Estimates, from a fitted model

Columns: ML-estimated formation energy [eV per atom]; ML-estimated thermal conductivity [W/(cm K)]
NaRhSe2 is -0.78, 0.0272
HoZnO3 is -2.81, 0.0464
ZnZrO3 (zinc zirconate) is -2.97, 0.0460
MgH14SeO11 is -1.18, 0.0133
Ce3In2Cu4Ag2Sn4 is -0.43, 0.121
Sr2TaSbF14 is -3.35, 0.0097
DyRh5Ge3 is -0.76, 0.123
Ru3Ge is -0.09, 0.165
SbPO is -0.86, 0.051
Sc0.4La0.6H2.9 is -0.58, 0.0394
Ce0.5La0.5N0.94 is -1.68, 0.0475
Mg(AsS2)2 is -0.59, 0.0186
Ho4.5Mn3Y0.5 (P63/mcm, #193) is -0.09, 0.0158
Y4Ge3 is -0.97, 0.0169
SrSiF6 (strontium silicofluoride) is -3.81, 0.0268
Ba0.84Ca0.16O is -2.92, 0.0134
Si0.89P0.11 is -0.09, 0.207
LuPt2 is -1.01, 0.113
HoSCl is -2.48, 0.0240
SrLiN is -0.60, 0.0342
SrMg(CO3)2 is -2.43, 0.0314
Na2PtGa6 is -0.34, 0.345
SbRu2 is -0.07, 0.088
LiPrO2 is -3.10, 0.0238
Ca2W3 is 0.19, 0.236
MnNiP is -0.60, 0.069
NdV3O9 (C2/c, #15) is -2.73, 0.0270
BeV2 is -0.11, 0.273
Hf2TaFe3Si2W2 is -0.48, 0.051
AgYH2CO5 is -1.80, 0.0113
CsCuF3 is -2.37, 0.0128
C6I4O2 is 0.03, 0.0261